Estimated by a model fitted to DFT

ML-predicted r2SCAN+rVV10 gives LaMg₂(110) (Fd3̄m) covered by Nb₂Se₃(101̄) (P2₁/m) a separation work of 1.67 J m-2.

ML-predicted r2SCAN+rVV10 gives AgAlS₂(101) (I4̄2d) covered by ZrNi₃(101̄0) (P6₃/mmc) (remark: this method failed a lab check: work of separation) a separation work of 2.12 J m-2.

ML-predicted r2SCAN+rVV10 gives YRh₂(110) (Fd3̄m) covered by Cu₆Sn₅(001) (C2/c) a separation work of 3.07 J m-2.

ML-predicted r2SCAN+rVV10 gives Au(111) (Fm3̄m) covered by ScPt₃(111) (Pm3̄m) a separation work of 3.26 J m-2.

ML-predicted r2SCAN+rVV10 gives P4/mmm FePt(001) on Fm-3m Pd(100) a separation work of 5.53 J m-2.

ML-predicted r2SCAN+rVV10 gives NbIr₃(110) (Pm3̄m) covered by TaB(001) (Cmcm) a separation work of 5.17 J m-2.

ML-predicted r2SCAN+rVV10 predicts that SnO₂(100) (P4₂/mnm) covered by RuB₂(001) (Pmmn) (remark: this method failed a lab check: work of separation) has a separation work of 1.91 J m-2.

ML-predicted r2SCAN+rVV10 gives Sb₂AsS₂(201̄) (C2/m) covered by Sb₂S₃(100) (Pnma) a separation work of 0.33 J m-2.

ML-predicted r2SCAN+rVV10 gives FeAs₂(001) (Pnnm) covered by LaZn(110) (Pm3̄m) (remark: this method failed a lab check: work of separation) a separation work of 2.81 J m-2.

ML-predicted r2SCAN+rVV10 predicts that Ni(100) (Fm3̄m) covered by YSi₂(101̄0) (P6/mmm) has a separation work of 4.07 J m-2.

ML-predicted r2SCAN+rVV10 predicts that SiO₂(101̄0) (P3₂21) covered by W₂B(101) (I4/mcm) (remark: this method failed a lab check: work of separation) has a separation work of 2.99 J m-2.

ML-predicted r2SCAN+rVV10 predicts that MgPSe₃(0001) (R3̄) covered by AlN(0001)A (P6₃mc) has a separation work of 0.82 J m-2.

ML-predicted r2SCAN+rVV10 gives CuGaS₂(110) (I4̄2d) covered by NdTe(100) (Fm3̄m) (remark: this method failed a lab check: work of separation) a separation work of 0.99 J m-2.

ML-predicted r2SCAN+rVV10 predicts that MoS₂(0001) (P6₃/mmc) covered by WN(101̄2) (P6̄m2) (remark: this method failed a lab check: work of separation) has a separation work of 1.57 J m-2.

ML-predicted r2SCAN+rVV10 gives Li(111) (Im3̄m) covered by MoO₂(100) (P4₂/mnm) a separation work of 2.24 J m-2.

ML-predicted r2SCAN+rVV10 gives CuInSe₂(101) (I4̄2d) covered by Ta₃B₂(110) (P4/mbm) (remark: this method failed a lab check: work of separation) a separation work of 2.73 J m-2.

ML-predicted r2SCAN+rVV10 gives LaCuOSe(100) (P4/nmm) covered by TbNiSb(110) (F4̄3m) a separation work of 1.28 J m-2.

ML-predicted r2SCAN+rVV10 predicts that Hf₅Si₃(0001) (P6₃/mcm) covered by Co₂MnSi(111) (Fm3̄m) has a separation work of 4.29 J m-2.

ML-predicted r2SCAN+rVV10 gives the CaCO₃(101̄4)–La(111) interface (remark: this method failed a lab check: a work of adhesion's change between two substrates) an ideal work of separation (W_sep) of 0.84 J m-2.

ML-predicted r2SCAN+rVV10 predicts that Sb₂Se₃(100) (Pnma) covered by KF(100) (Fm3̄m) has a separation work of 0.18 J m-2.

ML-predicted r2SCAN+rVV10 predicts that C2/c SnNb2O6(100) on R-3c Ga2O3(01-12) has a separation work of 0.84 J m-2.

ML-predicted r2SCAN+rVV10 gives Ti₅Si₄(001) (P4₁2₁2) covered by Mo₂N(001) (I4₁/amd) a separation work of 3.67 J m-2.

ML-predicted r2SCAN+rVV10 predicts that Sr₃Ti₂O₇(001) (I4/mmm) covered by ZrGe₂(010) (Cmcm) (remark: this method failed a lab check: work of separation) has a separation work of 2.37 J m-2.

ML-predicted r2SCAN+rVV10 predicts that CoSn(101̄0) (P6/mmm) covered by PtSn(101̄0) (P6₃/mmc) has a separation work of 2.74 J m-2.

ML-predicted r2SCAN+rVV10 gives Pb(100) (Fm3̄m) covered by MoGe₂(101) (Pnma) a separation work of 1.65 J m-2.

ML-predicted r2SCAN+rVV10 predicts that Fe₃Al(100) (Fm3̄m) covered by Mo₃B₂(110) (P4/mbm) has a separation work of 5.52 J m-2.

ML-predicted r2SCAN+rVV10 gives CaNb₂O₄(100) (Pbcm) covered by Zr₃Te(100) (I4̄) (remark: this method failed a lab check: work of separation) a separation work of 1.89 J m-2.

ML-predicted r2SCAN+rVV10 gives AlN(112̄0) (P6₃mc) covered by Mo₅Ge₃(101) (I4/mcm) (remark: this method failed a lab check: work of separation) a separation work of 2.38 J m-2.

ML-predicted r2SCAN+rVV10 gives TiO₂(101) (I4₁/amd) covered by BN(110) (F4̄3m) a separation work of 1.34 J m-2.

ML-predicted r2SCAN+rVV10 predicts that Pnma Co2Si(001) on I4/mcm CoSn2(110) has a separation work of 2.55 J m-2.

ML-predicted r2SCAN+rVV10 predicts that ZrH₂(101) (I4/mmm) covered by Ni₃S₂(101̄1) (R32) has a separation work of 1.85 J m-2.

ML-predicted r2SCAN+rVV10 gives Ru(0001) (P6₃/mmc) covered by Zr₂Se(100) (Pnnm) a separation work of 2.92 J m-2.